Formula	Symmetry	System	Method	Remark	(+/0) thermodynamic transition level above the valence band edge [eV]
boron arsenide	F-43m	O atom occupying an As lattice site (OAs)	ML-DD-RSH-CAM	further charges may be stable	0.3
CsAlTe2	I-42d	Al antisite on the Te site (AlTe)	ML-DD-RSH-CAM	further charges may be stable	1.5
sodium selenide	Fm-3m	Br atom occupying a Se lattice site (BrSe)	ML-r2SCAN+rVV10 with HSE06 band edges	further charges may be stable	3.0
La2MoO6	I41/acd	F on O's site	ML-r2SCAN with HSE06 band edges	further charges may be stable	3.1